Surrogate-model predictions

[ML-r2SCAN+rVV10] R-3 ZnSnF6(11-20) on I4/mmm Sr4As2O(101): work of separation = 1.46 J/m²